ML-DFT-r2SCAN predicts that CoGa on AlGaSb2(110) has an areal energy density of the interface of 0.77 J m-2.

ML-DFT-r2SCAN predicts that Ga2Ag9Ni7 [P3m1, No. 156] has a bulk modulus K of 131 GPa.

ML-DFT-HSE06 gives a neutral O vacancy in TlH2AsO4 [I-42d] (O-rich) a formation energy E_f of 2.03 eV.

ML-DFT-r2SCAN predicts that SiIrO4 [C2/m, No. 12] has an unscreened plasma frequency of 1.52 eV.

ML-HSE06 with spin–orbit coupling gives In0.375Al0.375Ga0.25As/In0.5Ga0.5P on GaSb(001) (remark: this method failed a lab check) a hole barrier from In0.375Al0.375Ga0.25As into In0.5Ga0.5P of 0.06 eV.

ML-r²SCAN+rVV10 predicts that SnTa2Se6 [P-3m1, No. 164] has a formation energy per atom of -0.73 eV/atom.

ML-r²SCAN+rVV10 gives Sb2TeSe2 (2L) (remark: this method failed a lab check) an ideal work of separation of 0.311 J m-2.

ML-DFT-r2SCAN gives rhodium phosphate [Imma, No. 74] (remark: without LO-TO splitting) a highest-frequency Γ mode without LO–TO splitting of 1125 cm^-1.